Values estimated by a neural network for materials that may not exist (not first-principles results)

Calculations on glassy (ZnO)₀.₄₁(SnO₂)₀.₂₅(GeO₂)₀.₂₃(SiO₂)₀.₁₁ with ML-r2SCAN+rVV10 (remark: a learned potential made the glass) yield an energy of formation from the elements of -1.83 eV/atom.
Calculations on glassy Si₀.₆₆Y₀.₂₇Mg₀.₀₇O₁.₁₇₅N₀.₄₁₃ with ML-r2SCAN+rVV10 (remark: a learned potential made the glass) yield an energy of formation from the elements of -2.69 eV/atom.
With ML-r2SCAN+rVV10, we obtain for amorphous Si55Y25La20 oxide (remark: a learned potential made the glass) an energy of formation from the elements of -3.39 eV/atom.
Calculations on glassy (Sc₂O₃)₀.₃₃₉(La₂O₃)₀.₂₇₄(SiO₂)₀.₃₈₇ with ML-r2SCAN+rVV10 (remark: a learned potential made the glass) yield an energy of formation from the elements of -3.61 eV/atom.
With ML-r2SCAN+rVV10, we obtain for amorphous P58Y23Al19 oxide (remark: a learned potential made the glass) an energy of formation from the elements of -2.93 eV/atom.
With ML-r2SCAN+rVV10, we obtain for glassy In₀.₆₆Si₀.₁₉Hf₀.₁₅O₀.₆₆₈N₀.₆₆₈ (remark: a learned potential made the glass) an energy of formation from the elements of -1.51 eV/atom.
Calculations on amorphous Si53W27B14Ir6 with ML-r²SCAN (remark: a learned potential made the glass) yield an energy of formation from the elements of 0.11 eV/atom.
With ML-r2SCAN+rVV10, we obtain for amorphous Ga52In26Si22 oxide (remark: a learned potential made the glass) an energy of formation from the elements of -2.17 eV/atom.
Calculations on glassy (SnO₂)₀.₇₂(In₂O₃)₀.₁₄₃(ZrO₂)₀.₁₃₇ with ML-r2SCAN+rVV10 (remark: a learned potential made the glass) yield an energy of formation from the elements of -1.99 eV/atom.
Calculations on amorphous Te8S92 with ML-r2SCAN+rVV10 (remark: a learned potential made the glass) yield an energy of formation from the elements of 0.09 eV/atom.
Calculations on glassy (Nb₂O₅)₀.₄₄₉(ZrO₂)₀.₅₅₁ with ML-r2SCAN+rVV10 (remark: a learned potential made the glass) yield an energy of formation from the elements of -3.14 eV/atom.
Calculations on non-crystalline Sn₈₅Ge₁₅ with ML-r2SCAN+rVV10 (remark: a learned potential made the glass) yield an energy of formation from the elements of 0.17 eV/atom.
With ML-r2SCAN+rVV10, we obtain for glassy Ni₄₄Te₄₈H₈ (density 2.543 g/cm³) (remark: a learned potential made the glass) an energy of formation from the elements of 0.03 eV/atom.
With ML-r2SCAN+rVV10, we obtain for glassy (HfO₂)₀.₆₈₄(Sc₂O₃)₀.₂₁₇(B₂O₃)₀.₀₉₉ (remark: a learned potential made the glass) an energy of formation from the elements of -3.61 eV/atom.
Calculations on amorphous Ti54Fe46 at 2.362 g/cm³ with ML-r2SCAN+rVV10 (remark: a learned potential made the glass) yield an energy of formation from the elements of 0.13 eV/atom.
Calculations on amorphous Co35Ba26Zr21Pb18 oxide with ML-r2SCAN+rVV10 (remark: a learned potential made the glass) yield an energy of formation from the elements of -2.53 eV/atom.
With ML-r2SCAN+rVV10, we obtain for glassy (SnO₂)₀.₈₅₇(In₂O₃)₀.₀₇₄(Ga₂O₃)₀.₀₆₉ (remark: a learned potential made the glass) an energy of formation from the elements of -1.77 eV/atom.
Calculations on glassy (ZrO₂)₀.₇₈(TeO₂)₀.₂₂ with ML-r2SCAN+rVV10 (remark: a learned potential made the glass) yield an energy of formation from the elements of -3.07 eV/atom.
Calculations on glassy Hf₀.₆₇Si₀.₂₈Nb₀.₀₅O₁.₅₂₃N₀.₃₃₄ with ML-r2SCAN+rVV10 (remark: a learned potential made the glass) yield an energy of formation from the elements of -3.06 eV/atom.
With ML-r2SCAN+rVV10, we obtain for glassy (Ta₂O₅)₀.₃₁₉(TiO₂)₀.₅₈₂(Nb₂O₅)₀.₀₉₉ (remark: a learned potential made the glass) an energy of formation from the elements of -3.10 eV/atom.
Calculations on glassy (CaO)₀.₆₃(ZrO₂)₀.₃₇ with ML-r2SCAN+rVV10 (remark: a learned potential made the glass) yield an energy of formation from the elements of -3.38 eV/atom.
Calculations on non-crystalline Ta₇₃Cu₁₇B₁₀ with ML-r²SCAN (remark: a learned potential made the glass) yield an energy of formation from the elements of 0.09 eV/atom.
Calculations on glassy (Ta₂O₅)₀.₄₃₁(HfO₂)₀.₄₆₂(Sc₂O₃)₀.₁₀₈ with ML-r2SCAN+rVV10 (remark: a learned potential made the glass) yield an energy of formation from the elements of -3.32 eV/atom.
With ML-r2SCAN+rVV10, we obtain for glassy Si₀.₆Zr₀.₁₉Ca₀.₁₅Y₀.₀₆O₀.₇₂₈N₀.₇₂₈ (remark: a learned potential made the glass) an energy of formation from the elements of -2.24 eV/atom.
Calculations on amorphous S40Mg12Se48 with ML-r2SCAN+rVV10 (remark: a learned potential made the glass) yield an energy of formation from the elements of -0.16 eV/atom.
With ML-r2SCAN+rVV10, we obtain for glassy (ZnO)₀.₅₈₂(CaO)₀.₂₄₃(SnO₂)₀.₁₁₆(La₂O₃)₀.₀₅₈ (remark: a learned potential made the glass) an energy of formation from the elements of -2.20 eV/atom.
With ML-r2SCAN+rVV10, we obtain for glassy (Al₂O₃)₀.₆₂₃(Ga₂O₃)₀.₁₃₂(ZnO)₀.₁₄(SnO₂)₀.₁₀₅ (remark: a learned potential made the glass) an energy of formation from the elements of -2.81 eV/atom.
Calculations on glassy (SnO₂)₀.₅₈₂(Ga₂O₃)₀.₂₄₁(In₂O₃)₀.₁₇₇ with ML-r2SCAN+rVV10 (remark: a learned potential made the glass) yield an energy of formation from the elements of -1.83 eV/atom.
With ML-r2SCAN+rVV10, we obtain for amorphous Hf56Zr44 oxynitride with 25% N (remark: a learned potential made the glass) an energy of formation from the elements of -3.16 eV/atom.
With ML-r2SCAN+rVV10, we obtain for glassy (TiO₂)₀.₇₉₅(Al₂O₃)₀.₂₀₅ (remark: a learned potential made the glass) an energy of formation from the elements of -3.27 eV/atom.
Calculations on glassy Ga₂₄Ge₁₄Te₅₄S₈ with ML-r2SCAN+rVV10 (remark: a learned potential made the glass) yield an energy of formation from the elements of -0.20 eV/atom.
With ML-r2SCAN+rVV10, we obtain for amorphous Si43Cu36Ta17B4 oxynitride with 34% N (remark: a learned potential made the glass) an energy of formation from the elements of -1.91 eV/atom.